{"compound": "Sc3Cd2Ga4Ge2", "space_group": "P-3m1", "system": "(0001) surface", "method": "ML-RPBE", "ΔE_H (RPBE) [eV]": 0.26}
{"compound": "film of α-Ga(111) on fcc Cu(111)", "method": "ML-r2SCAN+rVV10", "remark": "this method failed a lab check", "ideal work of separation [J/m²]": 2.47}
{"compound": "glassy Te0.67Ge0.33O2", "method": "ML-r2SCAN+rVV10", "remark": "a learned potential made the glass", "energy of formation [eV per atom]": -1.29}
{"compound": "C12H22O6Zn", "space_group": "P-1", "method": "ML-r2SCAN+rVV10", "estimated E_gap [eV]": 4.52}
{"compound": "Ba4SrO5", "space_group": "I4/m", "system": "Nd on Ba's site", "method": "ML-DD-RSH-CAM", "remark": "further charges may be stable; 4f levels left out", "ε(1+/0) − E_v [eV]": 4.79}
{"compound": "SrIrCu2", "space_group": "R-3m", "system": "(11-23) surface plane", "method": "ML-DFT (r2SCAN)", "γ_surf [J/m²]": 1.12}
{"compound": "Y2Ti3", "space_group": "P2/m", "system": "(001) surface plane", "method": "ML-DFT (r2SCAN)", "γ_surf [J/m²]": 0.94}
{"compound": "film of tetragonal Ta2Ni(101) on orthorhombic La4O4Se3(100)", "method": "ML-r2SCAN+rVV10", "remark": "this method failed a lab check", "ideal work of separation [J/m²]": 2.52}
{"compound": "W14Rh3Ir15", "space_group": "R-3m", "method": "ML-DFT (r2SCAN)", "G [GPa]": 197}
{"compound": "wolframite-type InTaO4(010) with a Pt(111) overlayer", "method": "ML-r2SCAN+rVV10", "remark": "this method failed a lab check", "ideal work of separation [J/m²]": 1.34}
{"compound": "HfOs2Sn", "space_group": "Fm-3m", "method": "ML-DFT (r2SCAN)", "G [GPa]": 130}
{"compound": "CaCr6PdO19", "space_group": "P41", "method": "ML-r2SCAN+U and HSE06", "static ε_r": 7.8}
{"compound": "Li6MgNiCr6O14", "space_group": "R-3", "system": "neutral V_O defect, O-rich conditions", "method": "ML-r2SCAN+U", "formation energy [eV]": 5.68}
{"compound": "Cs7AsTe2", "space_group": "Cm", "method": "ML-DFT (r2SCAN)", "formation energy from the elements [eV per atom]": -0.90}
{"compound": "NaMg2Au", "space_group": "Cmcm", "method": "ML-PBEsol + SOC", "intrinsic resistivity at 300 K [μΩ·cm]": 13.1}
{"compound": "ZrGa", "space_group": "Pm-3m", "system": "neutral V_Zr defect, Zr-rich conditions", "method": "ML-DFT (r2SCAN)", "formation energy [eV]": 0.93}